| Compound | Method | Remark | Predicted optical band gap Eg from the Tauc plot [eV] |
|---|---|---|---|
| a-BaO–La₂O₃ (78.8 mol% BaO, 21.2 mol% La₂O₃) | ML-r2SCAN with HSE06's shift | a learned potential made the glass; this method failed a lab check | 3.91 |